Predictions of a model fitted to DFT for real and hypothetical materials:

1. Y3Au5 (Cmcm): ML-r2SCAN resistivity at 300 K 33 μΩ cm
2. RhIrBi6 (C2/m): ML-r2SCAN resistivity at 300 K 70 μΩ cm
3. La4Te2I3 (P-3m1): ML-r2SCAN resistivity at 300 K 127 μΩ cm
4. LaCuSb2 (P4/nmm): ML-r2SCAN resistivity at 300 K 30 μΩ cm